Surrogate-model predictions

crystal  symmetry  case  functional  remark  result
tetragonal SrTiO3  I4/mcm  interstitial Cu next to interstitial vanadium (V, which isn't a vacancy)  ML-estimated HSE06  shallow levels aren't counted  ε(2+/+) − E<sub>v</sub> 3 eV
HfZrO4  Pc  Cd on Hf's site next to Y on Zr's site, an ordered alloy  estimated HSE06  shallow levels aren't counted  acceptor ionization energy (0/-) 0.86 eV
silicon  -  pair made of substitutional Te and the K interstitial (Te<sub>Si</sub>–K<sub>i</sub>)  estimated HSE06  shallow levels aren't counted  ε(2+/+) − E<sub>v</sub> 0.39 eV
baddeleyite-type hafnium oxide  -  pair made of a Sn dopant on a Hf site and the Be interstitial (Sn<sub>Hf</sub>–Be<sub>i</sub>)  ML-predicted HSE06  shallow levels aren't counted  ε(0/2-) − E<sub>v</sub> 4.89 eV
α-alumina  R-3c, rhombohedral  pair made of a Be dopant on an Al site and a Ca dopant on an Al site (Be<sub>Al</sub>–Ca<sub>Al</sub>)  ML-HSE06  shallow levels aren't counted  ε(-/2-) − E<sub>v</sub> 2.12 eV
4H-silicon carbide  P6<sub>3</sub>mc, hexagonal  pair made of a Se dopant on a Si site and a Ti dopant on a C site (Se<sub>Si</sub>–Ti<sub>C</sub>)  estimated HSE06  shallow levels aren't counted  ε(+/0) − E<sub>v</sub> 2.24 eV
m-zirconia  -  pair made of a N dopant on an O site and a W dopant on a Zr site (N<sub>O</sub>–W<sub>Zr</sub>)  estimated HSE06  shallow levels aren't counted  ε(7+/6+) − E<sub>v</sub> 0.54 eV
beta-silicon nitride  P6<sub>3</sub>/m, hexagonal  pair made of a C dopant on a N site and an In dopant on a Si site (C<sub>N</sub>–In<sub>Si</sub>)  ML-predicted HSE06  shallow levels aren't counted  ε(+/0) − E<sub>v</sub> 0.37 eV
β-gallium oxide  C2/m, monoclinic  pair made of a S dopant on an O site and the Cu interstitial (S<sub>O</sub>–Cu<sub>i</sub>)  surrogate HSE06  shallow levels aren't counted  ε(2+/+) − E<sub>v</sub> 1.87 eV
aluminum nitride  -  pair made of the O interstitial and the O interstitial (O<sub>i</sub>–O<sub>i</sub>)  ML-predicted HSE06  shallow levels aren't counted  ε(2+/+) − E<sub>v</sub> 0.03 eV
bixbyite In2O3  Ia-3  C on O's site next to Cl on O's site  estimated HSE06  shallow levels aren't counted  ε(5+/3+) − E<sub>v</sub> 1.88 eV
alpha-quartz silica  -  pair made of an Al dopant on a Si site and an O interstitial (Al<sub>Si</sub>–O<sub>i</sub>)  estimated HSE06  shallow levels aren't counted  acceptor ionization energy (0/-) 2.78 eV